ML estimates for possibly hypothetical materials (not simulated directly).

ML-DFT-HSE06 run on Rb5TlBr8 (C2/m) finished: estimated band gap = 2.86 eV